Properties predicted by machine learning for known or invented materials

HfC₂N₄ (Fddd, No. 70), H in an interstitial position by ML-HSE06 (remark: further charges may be stable) → (0/1-) CTL below the CBM 1.18 eV
CsAl3Fe2O10 (Cmc21) by ML-r2SCAN+U → spacing between the uppermost valence band and the next one of like spin 0.008 eV
Pr₂SbO₅Cl (P2₁/c, No. 14) by ML-r²SCAN → universal anisotropy index A^U 0.48
amorphous Si73Fe27 oxynitride with 18% N by ML-r2SCAN with HSE06's shift (remark: a learned potential made the glass; this method failed a lab check) → optical constant n at 633 nm 1.693
TlMn (Pm3̄m, No. 221) by ML-r²SCAN → solar absorptivity of the opaque material 35.5 %
HfCu2 (I4/mmm) by ML-r²SCAN → mean interband ε″ (800–2500 nm) 28.3
BeZn₃O₄ (Pmn2₁, No. 31) by ML-r²SCAN → magnitude of the piezoelectric charge constant under hydrostatic pressure 0.40 pC/N
GdVCl (Pmmn, No. 59) by ML-r²SCAN → saturation magnetization 0.012 T